Estimates, from a fitted model

compound | ML-estimated atomic volume [Å³]
Eu2CuH4Se2O12 = 11.85
Na6Pr3HoO9 (sodium praseodymium holmium oxide) [#14] = 14.81
Yb-Pd-In compound YbPdIn = 22.0
InSnSbTe4 = 32.1
KAl3H4Mn7 = 13.27
KCr4BiO14 (potassium chromium bismuth oxide) = 15.38
H2CuSO4Cl2 [#62] = 13.68
BeSc2F8 (beryllium scandium fluoride) = 14.35
Cs4Tl3O12 (cesium thallium oxide) = 19.86
AsO8RbTe2Zn = 16.13
Te2C = 31.8
CsCrH8N1.9Br0.1O8 = 10.45
As3Rh7 [#146] = 14.35
C2F5NaSe = 14.90
sodium hexafluorostannate(IV) = 14.23
Re3S7I7 = 29.4